Machine-learning estimates, not calculations

Compound & Method & Work of separation W$_{sep}$ [J/m2] \\
\hline
film of InS(010) on SrTiO$_{3}$(110) & ML-predicted r²SCAN+rVV10 & 0.82 \\